Surrogate-model predictions

We ran ML-DFT (r2SCAN) on diffusion of interstitial beryllium in rhombohedral LiO3Ta in No. 161 (rhombohedral, +2 charge state) and found that its migration barrier is 1.05 eV.
We ran surrogate hybrid DFT (HSE06) on the hafnium–fluorine complex (Hf_Ga–F_i) in hexagonal GaN (remark: shallow levels aren't counted) and found that its (+/0) charge transition level above the VBM is 0.23 eV.
When the antimony–copper complex (Sb_Ge–Cu_i) in diamond-cubic Ge is calculated with ML-estimated hybrid DFT (HSE06) (remark: shallow levels aren't counted), the (2+/0) charge transition level above the VBM is 0.64 eV.
When interstitial Cl next to interstitial Cr in diamond cubic Si in Fd-3m is calculated with ML-hybrid DFT (HSE06), the association energy for EF at the VBM (positive = bound) is 0.14 eV.
When diffusion of interstitial iron in tetragonal O2Ti in No. 141 (anatase, +2 charge state) is calculated with ML-DFT (r2SCAN), the migration barrier is 0.81 eV.
We ran ML-DFT (r2SCAN) on diffusion of interstitial vanadium in rhombohedral AlLaO3 in No. 167 (rhombohedral, +1 charge state) and found that its migration barrier is 1.51 eV.
When the scandium–vacancy complex (Sc_Zn–V_Ga) in monoclinic GaInO4Zn in No. 10 (an ordered alloy) is calculated with surrogate hybrid DFT (HSE06) (remark: shallow levels aren't counted), the (-/2-) charge transition level above the VBM is 1.33 eV.
We ran ML-hybrid DFT (HSE06) on Ba on Hf's site next to interstitial Na in monoclinic HfO2 in P21/c (remark: shallow levels aren't counted) and found that its (+/-) charge transition level above the VBM is 1.39 eV.
We ran ML-predicted hybrid DFT (HSE06) on C on N's site next to Mo on B's site in h-BN in P63/mmc (remark: shallow levels aren't counted) and found that its (+/0) charge transition level above the VBM is 2.41 eV.
When V_Ca-mediated Si_Ca diffusion in cubic CaF2 in No. 225 (fluorite-type, neutral) is calculated with ML-estimated hybrid DFT (HSE06), the migration barrier is 2.07 eV.
We ran ML-DFT (r2SCAN) on V_Ni-mediated Ag_Ni diffusion in cubic NiSi2 in No. 225 (fluorite-type) and found that its migration barrier is 3.46 eV.
We ran ML-DFT (r2SCAN) on Ru migration by the interstitial mechanism in SiC in F-43m (3C, charge +1) and found that its migration barrier is 2.17 eV.